Estimated by a model fitted to DFT

ML-predicted r2SCAN+rVV10 gives the gold(110)/HfW2(110) interface a separation work of 4.4 J/m^2.

ML-predicted r2SCAN+rVV10 gives Im-3m Nb(100) on P63/mcm Y5Ge3(10-10) a separation work of 2.9 J/m^2.

ML-predicted r2SCAN+rVV10 gives Fd-3m YPt2(111) on Fm-3m Cs2GeF6(111) (remark: this method failed a lab check: work of separation) a separation work of 0.5 J/m^2.

ML-predicted r2SCAN+rVV10 predicts that the titanium hydride (112)/BeO2H2(001) interface (remark: this method failed a lab check: work of separation) has a separation work of 0.8 J/m^2.